Estimated by a model fitted to DFT

| Crystal | Method | Remark | Result |
|---|---|---|---|
| β-Co(111) on face-centered cubic Pb(110) | ML-estimated r²SCAN+rVV10 | - | separation work 2.01 J/m^2 |
| cubic Fe3O4(100) on MgCu2-type ScNi2(111) | ML-estimated r²SCAN+rVV10 | - | separation work 2.85 J/m^2 |
| Fm-3m Ca(100) on Fm-3m Co(100) | ML-estimated r²SCAN+rVV10 | - | separation work 2.47 J/m^2 |
| interface between Tl(0001) and Mo-terminated CuAl2-structured Mo2B(001) | ML-estimated r²SCAN+rVV10 | this method has passed no lab check, and failed one on pairs that react | ideal work of separation (W_sep) 2.08 J/m^2 |
| AlB2-type ThNi2(0001) on cubic SrO(100) | ML-estimated r²SCAN+rVV10 | this method failed a lab check: work of separation | separation work 1.28 J/m^2 |
| cubic LaNi2(100) on D0a Cu3Al(001) | ML-estimated r²SCAN+rVV10 | - | separation work 2.87 J/m^2 |
| orthorhombic Fe3Al2Si4(010) on monoclinic Lu2WO6(100) | ML-estimated r²SCAN+rVV10 | this method failed a lab check: work of separation | separation work 1.35 J/m^2 |
| interface between Al3Sc(111) and ilmenite-structured ZnTiO3(0001) | ML-estimated r²SCAN+rVV10 | this method failed a lab check: a work of adhesion's change between two substrates | ideal work of separation (W_sep) 1.28 J/m^2 |
| Sc(0001) on NbB(111) (CrB structure) | ML-estimated r²SCAN+rVV10 | this method has passed no lab check, and failed one on pairs that react | ideal work of separation (W_sep) 3.95 J/m^2 |
| P63/mmc Ti3Al(10-10) on P63/mmc MoSe2(0001) | ML-estimated r²SCAN+rVV10 | this method failed a lab check: work of separation | separation work 1.59 J/m^2 |
| body-centered cubic W(110) on rhombohedral BiFeO3(11-20) | ML-estimated r²SCAN+rVV10 | this method failed a lab check: work of separation | separation work 3.27 J/m^2 |
| trigonal BaSb2O6(11-20) on orthorhombic PdF4(100) | ML-estimated r²SCAN+rVV10 | - | separation work 2.08 J/m^2 |
| P6422 TaSi2(0001) on Pm-3m PrHg(111) | ML-estimated r²SCAN+rVV10 | - | separation work 2.44 J/m^2 |
| Fm-3m Ca(110) on Fm-3m Ag(100) | ML-estimated r²SCAN+rVV10 | - | separation work 1.63 J/m^2 |
| t-HfO2(100) on orthorhombic ZnGeN2(010) | ML-estimated r²SCAN+rVV10 | - | separation work 1.64 J/m^2 |
| F-43m ZnTe(111)B on F-43m InP(111)A | ML-estimated r²SCAN+rVV10 | - | separation work 1.55 J/m^2 |